Estimates, from a fitted model

# ML-estimated direct gap [electronvolts]
Yb2In9Cs5S19: 1.99
Cr2AgI7: 1.29
Tl2Ge3Se6 (C2/c, monoclinic): 1.59
NaGe3S2: 1.96
Fd-3m Si0.06Ge0.891In0.009Sn0.04: 0.71
CaHoAgSe3: 2.41
Ag2Ba3Ge2Se8: 1.87
Al1.7Co0.3O3: 4.39
Sr3P0.6Sb0.4N: 1.14
Ag3NbSe4: 2.43
SrDyAgSe3: 2.40
Sn2Ag2Cd3Te8: 0.98
Er0.3Y0.7SeI: 2.87
InSBr (Pnma, orthorhombic): 3.44
Sn2MnMgAs4: 0.73
BOI: 4.87
CuSbPdSe3: 0.75
SrS0.03Se0.97: 4.15
CrTi3Hf3Er3Te18: 0.24
YbFe1.9As0.1O4: 1.43
PdK2C4N4F2: 4.61
Nd6Si7HgO24: 5.09
GaZrSrCs3As4: 1.52
K3SnS4: 3.51
Li2Mn3O7: 2.27
CuAl0.8Ga1.2O4: 2.67
WAlLu2EuO9: 2.50
LaNaRb2Cl6 (Fm-3m, cubic): 6.66
Y1.34Bi0.66S3: 1.95
AuBr2.85Pt0.15: 1.19
NaY3GeSe7: 2.20
Ca2Cd5O10Y2 (Fmmm, orthorhombic): 3.35